Estimated by a model fitted to DFT

We ran surrogate r²SCAN+rVV10 on Pm-3m RuAl(111) on I4/mcm CuAl2(110) and found that its work of separation is 5.13 J/m². We ran surrogate r²SCAN+rVV10 on Pnma Cr3C2(001) on Fm-3m Rh(100) and found that its work of separation is 6.04 J/m². We ran surrogate r²SCAN+rVV10 on Al(110) on CuInTe<sub>2</sub>(110) (remark: this method failed a lab check: work of separation) and found that its work of separation is 0.81 J/m². When Dy<sub>2</sub>O<sub>3</sub>(110) on SrF<sub>2</sub>(111) is calculated with surrogate r²SCAN+rVV10, the work of separation is 1.05 J/m². We ran surrogate r²SCAN+rVV10 on CdSiAs<sub>2</sub>(101) on CuRhO<sub>2</sub>(01-12) and found that its work of separation is 0.91 J/m². We ran surrogate r²SCAN+rVV10 on P63/mmc CuS(0001) on P-6m2 MoC(11-20) and found that its work of separation is 2.86 J/m². We ran surrogate r²SCAN+rVV10 on LaZn(110) on Sn(100) and found that its work of separation is 1.84 J/m². When C2/m CoGe(100) on P41212 TeO2(100) is calculated with surrogate r²SCAN+rVV10 (remark: this method failed a lab check: work of separation), the work of separation is 1.15 J/m². When Cmcm SrSn(001) on Fddd TiSi2(001) is calculated with surrogate r²SCAN+rVV10, the work of separation is 1.36 J/m². When Ni<sub>3</sub>Se<sub>2</sub>(10-11) on RbI(100) is calculated with surrogate r²SCAN+rVV10 (remark: this method failed a lab check: work of separation), the work of separation is 0.28 J/m². When CrB<sub>4</sub>(100) on CoPt(100) is calculated with surrogate r²SCAN+rVV10, the work of separation is 4.8 J/m². When RbO(011) on KCl(110) is calculated with surrogate r²SCAN+rVV10, the work of separation is 0.26 J/m².